Machine-learning estimates, not calculations

{"compound": "YCu5(10-10)/TaB(001) stack", "method": "ML-r²SCAN+rVV10", "work of separation [J/m²]": 3.83}
{"compound": "NbIr3(111)/MnPt(101) stack", "method": "ML-r²SCAN+rVV10", "work of separation [J/m²]": 4.83}